Task: estimate the ML-r2SCAN+rVV10 result for W(100) (Pm3̄n) deposited on CaCl₂(010) (Pnnm) (remark: this method failed a lab check).
Answer: ideal work of separation (W_sep) 0.92 J m⁻²

Q: What does ML-r2SCAN+rVV10 give for Sr₂TiO₄(001) (I4/mmm) deposited on Ho₂O₂Se(011̄1) (P3̄m1) (remark: this method failed a lab check)?
A: The ideal work of separation (W_sep) is 0.97 J m⁻².